Predictions of a model fitted to DFT for materials that may not exist (not first-principles results)

ML-r2SCAN meta-GGA gives Fe5Co2AgAsAu2 in Pmm2 (remark: probably metallic, and in good metals electrons carry most of the heat) a theoretical minimum κ_L of 0.819 W/(m K).

ML-r²SCAN+U predicts that CeV9BMoO18 in C2/c has a theoretical minimum κ_L of 1.78 W/(m K).

ML-r2SCAN meta-GGA gives AuMg3Ba2 in R-3m (remark: probably metallic, and in good metals electrons carry most of the heat) a theoretical minimum κ_L of 0.332 W/(m K).

ML-r2SCAN meta-GGA predicts that Ti4VGaMo3 in P3m1 (remark: probably metallic, and in good metals electrons carry most of the heat) has a theoretical minimum κ_L of 1.02 W/(m K).